ML-r2SCAN+rVV10 gives P3121 GeO2(10-10) on P42/mnm GeO2(100) (remark: this method failed a lab check) a work of separation of 2.0 J m⁻².
ML-r2SCAN+rVV10 with HSE06 band edges gives the C15 ZrW2 (110)/monoclinic HfSe3 (001) contact (remark: this method failed a lab check) an Ec − EF at the interface of -0.1 eV.
ML-r2SCAN+rVV10 gives PtW3Pd6 (P4/nmm) a formation energy from the elements of -0.1 eV per atom.
ML-r²SCAN predicts that amorphous Ni53Pt28P19 (remark: a learned potential made the glass; the modulus is about 15% above a fully relaxed glass's) has an elastic modulus of 107 GPa.
ML-r2SCAN+rVV10 gives a (210)-oriented surface of RbAg3Br6 (P1) a work function of 6.0 eV.
ML-HSE predicts that a-Ge0.18Si0.72As0.1 (remark: a learned potential made the glass) has an estimated band gap excluding tail states of 2.0 eV.
ML-r²SCAN predicts that Co2Ni5Pt2 (C2) has a Drude plasma energy ħΩ_p of 5.1 eV.
ML-r2SCAN+rVV10 with HSE06 band edges gives the TiN (001)–Bi2O3 (010) interface an Ec − EF at the interface of 0.6 eV.
ML-r²SCAN predicts that boron in cobalt at 450 K has a ΔG_seg at grain boundaries of -1.5 eV.
ML-r²SCAN gives Cs2DyYTe4 (P2/m) a formation energy from the elements of -1.7 eV per atom.
ML-r²SCAN gives Cs3OsF7 (P4/mbm) an estimated E_gap of 0.7 eV.
ML-r2SCAN+rVV10 predicts that Zn(XeF2)(BF4)2 (P21/c) has an electron effective mass of 4 m0.